Machine-learning estimates, not calculations

{"compound": "polar orthorhombic HfO2", "space_group": "#29", "system": "niobium-on-hafnium substitution adjacent to interstitial vanadium", "method": "ML-HSE06", "remark": "shallow levels aren't counted", "transition level above valence band (-3/-4) [eV]": 5.66}
{"compound": "α-Al2O3", "space_group": "#167", "system": "phosphorus–iron defect pair (P_O–Fe_i)", "method": "ML-estimated HSE06", "remark": "shallow levels aren't counted", "transition level above valence band (0/-1) [eV]": 5.75}
{"compound": "m-ZrO2", "system": "sodium–titanium defect pair (Na_Zr–Ti_Zr)", "method": "surrogate HSE06", "remark": "shallow levels aren't counted", "transition level above valence band (+1/-1) [eV]": 0.67}
{"compound": "wurtzite GaN", "space_group": "#186", "system": "fluorine–sulfur defect pair (F_N–S_N)", "method": "ML-predicted HSE06", "remark": "shallow levels aren't counted", "transition level above valence band (+3/+1) [eV]": 1.94}
{"compound": "diamond cubic Si", "system": "interstitial lithium adjacent to interstitial vanadium", "method": "ML-HSE06", "remark": "shallow levels aren't counted", "transition level above valence band (+1/0) [eV]": 0.89}